These calculated values have been blurred a little, so none is exact

{"compound": "bixbyite Y2O3", "system": "Al on Y's site next to Al on Y's site", "method": "approximate HSE06", "binding energy (positive if they attract) (between neutral defects) [eV]": 1.1}
{"compound": "monoclinic ZrO2", "space_group": "P21/c", "system": "first-neighbour pair formed by substitutional Sc on the Zr site and the Ga_Zr substitutional defect", "method": "approximate HSE06", "binding energy (positive if they attract) (Fermi level at the conduction band's bottom) [eV]": -0.4}
{"compound": "4H-SiC", "space_group": "P6₃mc, #186", "system": "complex formed by S substituting for C and vanadium substituting for Si", "method": "approximate hybrid DFT (HSE06)", "binding energy (positive means attraction) for (S_C–vanadium_Si)•• from S_C•• + vanadium_Si× [eV]": 1.35}
{"compound": "Hf0.5Zr0.5O2 in hafnia's polar orthorhombic form, with Hf and Zr in alternate (001) planes", "system": "C at a site normally held by O as a nearest neighbour of Al substituting for Hf", "method": "approximate HSE06", "stabilization energy of the pair in Al_Hf(-1) + C_O(+1) → Al_Hf–C_O(0) [eV]": 1.41}
{"compound": "hexagonal GaN", "system": "complex of F at a N site and Zn in place of one Ga atom", "method": "approximate HSE06", "binding energy (positive if they attract) (Fermi level at the conduction band's bottom) [eV]": 0.26}
{"compound": "zinc-blende ZnTe", "system": "nearest-neighbor pair of a H atom at an interstitial site and a vacant Te site", "method": "approximate HSE06", "remark": "v_Te–H_i can rearrange into a lower defect; v_Te can rearrange into a lower defect", "binding energy (positive if they attract) (v_Te(0) + H_i(+1) → v_Te–H_i(+1)) [eV]": 1.98}
{"compound": "c-In2O3", "system": "nearest-neighbour pair of a vacancy on the O sublattice and one Hf atom in place of a host In atom", "method": "approximate HSE06", "binding energy of the +1 complex [eV]": -0.95}
{"compound": "beta-Si3N4", "system": "Mg at a Si site paired with an O interstitial", "method": "approximate HSE06", "remark": "Mg_Si–O_i(+1) can rearrange into a lower defect; Mg_Si–O_i can rearrange into a lower defect", "stabilization energy of the pair in Mg_Si(0) + O_i(+1) → Mg_Si–O_i(+1) [eV]": 1.8}
{"compound": "wurtzite AlN", "system": "Li_Al-O_N pair", "method": "approximate HSE06", "complex binding energy, Li_Al(0) + O_N(+1) → Li_Al–O_N(+1) [eV]": 1.15}
{"compound": "α-quartz SiO2", "system": "C on O's site next to Mg on Si's site", "method": "approximate HSE06", "remark": "C_O–Mg_Si(-3) may not be converged", "binding energy of the -3 complex [eV]": -1.9}
{"compound": "c-Si", "system": "Au_Si-N_Si complex", "method": "approximate HSE06", "complex binding energy, Au_Si(0) + N_Si(+1) → Au_Si–N_Si(+1) [eV]": 1.18}
{"compound": "wurtzite ZnO", "space_group": "P63mc", "system": "N_O substitutional defect immediately neighbouring F at a site normally held by O", "method": "approximate HSE06", "remark": "F_O–N_O(+5) has rearranged away from the named sites; F_O–N_O(+5) may not be converged; the host may rearrange around N_O(+3)", "binding energy associated with F_O(+1) + N_O(+3) + h⁺ → F_O–N_O(+5) [eV]": -1.06}
{"compound": "rhombohedral LaAlO3", "system": "extra H atom between lattice sites adjacent to Sr at a site normally held by La", "method": "approximate HSE06", "defect-pair binding energy for Sr_La(-1) + H_i(-1) → Sr_La–H_i(-2) [eV]": -0.35}
{"compound": "α-Al2O3", "system": "nearest-neighbor pair of an yttrium atom occupying an aluminum site and nitrogen replacing an oxygen atom", "method": "approximate HSE06", "remark": "N_O–Y_Al(+4) may not be converged; the host may rearrange around N_O–Y_Al(+4)", "fixed-charge binding energy (q = +4) [eV]": 0.74}
{"compound": "beta-Ga2O3", "space_group": "C2/m", "system": "C on the O sublattice as a nearest neighbour of Zn occupying one Ga site", "method": "approximate HSE06", "binding energy (positive if they attract) (C_O(-1) + Zn_Ga(-1) → C_O–Zn_Ga(-2)) [eV]": -0.88}
{"compound": "monoclinic HfO2", "space_group": "P21/c", "system": "1NN complex of a single S atom replacing O with substitutional Ti on the Hf site", "method": "approximate HSE06", "energy gain upon S_O(0) + Ti_Hf(-2) → S_O–Ti_Hf(-2) [eV]": 0.75}
{"compound": "anatase TiO2", "space_group": "I41/amd", "system": "Al on the Ti site paired with an Y_Ti substitution", "method": "approximate HSE06", "remark": "the host may rearrange around Y_Ti(+1)", "binding energy of the pair in charge state 0 [eV]": 0.93}
{"compound": "zinc-blende AlAs", "system": "H atom at an interstitial site beside Si substituting for Al", "method": "approximate HSE06", "binding energy (positive if they attract) (between neutral defects) [eV]": 2.17}
{"compound": "zinc-blende GaP", "system": "N_P-V_P complex", "method": "approximate HSE06", "remark": "N_P–v_P can rearrange into a lower defect; v_P can rearrange into a lower defect", "complex binding energy for total charge +1 [eV]": 0.2}
{"compound": "bulk 2H-WS2", "system": "one Mo atom in place of a host W atom and substitutional N on the S site on neighbouring sites", "method": "approximate HSE06", "binding energy with the Fermi level at the conduction band's bottom [eV]": 0.22}
{"compound": "zinc-blende ZnSe", "space_group": "F-43m", "system": "Li_Zn substitutional defect and substitutional Li on the Zn site side by side", "method": "approximate HSE06", "binding energy for Li_Zn(-1) + Li_Zn(-1) → Li_Zn–Li_Zn(-2) [eV]": -0.43}
{"compound": "rock-salt MgO", "system": "1NN complex of Ti on the Mg sublattice with one B atom in place of a host Mg atom", "method": "approximate HSE06", "remark": "B_Mg–Ti_Mg can rearrange into a lower defect", "defect-pair binding energy for B_Mg(+1) + Ti_Mg(+2) → B_Mg–Ti_Mg(+3) [eV]": -0.11}
{"compound": "zinc-blende GaAs", "space_group": "F-43m", "system": "O_As-H_i complex", "method": "approximate HSE06", "neutral binding energy [eV]": 2.32}
{"compound": "InGaZnO4", "space_group": "P2/m", "system": "Ga vacancy beside substitutional Si on the Ga sublattice, an ordered alloy", "method": "approximate HSE06", "remark": "Si_Ga–v_Ga can rearrange into a lower defect; the host may rearrange around v_Ga(0); v_Ga can rearrange into a lower defect", "binding energy with pair and constituents neutral [eV]": 2.03}
{"compound": "C", "space_group": "Fd-3m", "system": "N on the C site beside Ge in place of one C atom", "method": "approximate HSE06", "binding energy (positive if they attract) (between neutral defects) [eV]": 1.35}
{"compound": "2H-MoS2", "system": "vacancy on the S site next to a missing S atom", "method": "approximate HSE06", "equilibrium binding energy at mid-gap [eV]": 0.34}